These calculated values have been blurred a little, so none is exact

Formula	Symmetry	Case	Theory	Remark	Result
HfO2	Pca21	vacancy-mediated Ti diffusion, polar orthorhombic, on Hf's site, paired with a vacancy of Hf, charge -4	approximate r2SCAN	-	rate-limiting migration barrier (along [0 0 1]) 2.61 eV
α-Al2O3	-	Cl on O's site next to N on O's site	approximate HSE06	-	+1/0 level, VBM-referenced 2.26 eV
HfZrO4	Pc	Sc substituting for Hf paired with substitutional Si on the Hf sublattice, an ordered alloy	approximate HSE06	the host may rearrange around Sc_Hf–Si_Hf(+1)	+1/0 level, VBM-referenced 0.69 eV
3C-SiC	F-43m	B_C-O_C pair	approximate HSE06	-	binding energy when E_F lies at mid-gap 0.97 eV